Machine-learning estimates, not calculations

| formula | theory | remark | work of separation [J/m²] |
|---|---|---|---|
| P-AuBr (001)/rhombohedral KDyS2 (0001) interface | surrogate r2SCAN+rVV10 | - | 0.3 |
| P-3m1 SiTe2(10-10) on I41/amd Mo2N(101) | surrogate r2SCAN+rVV10 | - | 3.25 |
| tetragonal CoSn2 (100)/tetragonal TiH2 (112) interface | surrogate r2SCAN+rVV10 | - | 1.55 |
| cubic PrB6 (111)/orthorhombic CaTi2O4 (001) interface | surrogate r2SCAN+rVV10 | - | 1.62 |
| tetragonal MoSi2 (001)/rutile-type IrO2 (100) interface | surrogate r2SCAN+rVV10 | - | 3.77 |
| C11b TaNi2 (001)/orthorhombic Cu2SnTe3 (101) interface | surrogate r2SCAN+rVV10 | - | 2.51 |
| I-42m Cu2CdGeTe4(001) on Fm-3m K2S(111) | surrogate r2SCAN+rVV10 | - | 0.44 |
| body-centered cubic K (100)/tetragonal Ti2N (110) interface | surrogate r2SCAN+rVV10 | - | 0.88 |
| CaCu5-type ThIr5 (10-10)/ζ-Fe2N-type V2C (111) interface | surrogate r2SCAN+rVV10 | - | 5.07 |
| Cmcm Fe3Al2Si4(010) on R-3m AgScO2(0001) | surrogate r2SCAN+rVV10 | this method failed a lab check: work of separation | 2.76 |
| cubic HfO2 (111)/hexagonal AlN (0001)B interface | surrogate r2SCAN+rVV10 | - | 3.11 |
| rhombohedral B6P (0001)/cuprite Cu2O (111) interface | surrogate r2SCAN+rVV10 | - | 2.88 |
| Fm-3m Co(111) on P6/mmm TiB2(10-11) | surrogate r2SCAN+rVV10 | - | 4.59 |
| cubic PbSe (100)/monoclinic Li3TaO4 (001) interface | surrogate r2SCAN+rVV10 | - | 0.58 |
| Pm-3n Mo3Si(100) on Pm-3m CuAu3(100) | surrogate r2SCAN+rVV10 | - | 3.67 |
| face-centered cubic Th (110)/CrB-type NiB (110) interface | surrogate r2SCAN+rVV10 | - | 3.64 |
| tetragonal Nb3B2 (110)/cubic RuTe2 (110) interface | surrogate r2SCAN+rVV10 | this method failed a lab check: work of separation | 3.62 |
| hexagonal Zr (0001)/body-centered cubic Ta (110) interface | surrogate r2SCAN+rVV10 | - | 4.17 |
| tetragonal TiGa3 (112)/cubic RbI (110) interface | surrogate r2SCAN+rVV10 | this method failed a lab check: work of separation | 0.34 |
| layered boron nitride-type BN (0001) with a CuAu (101) overlayer | surrogate r2SCAN+rVV10 | this method failed its lab check | 0.44 |
| cubic LaPd3 (100)/cubic TiC (100) interface | surrogate r2SCAN+rVV10 | - | 3.05 |
| L12 ThRh3 (100)/monoclinic CuAl (001) interface | surrogate r2SCAN+rVV10 | - | 5.74 |
| zircon-type ThSiO4 (100)/orthorhombic LiC (101) interface | surrogate r2SCAN+rVV10 | - | 0.59 |
| rhombohedral perovskite LaCuO3 (01-12)/cubic ScPd3 (110) interface | surrogate r2SCAN+rVV10 | - | 4.26 |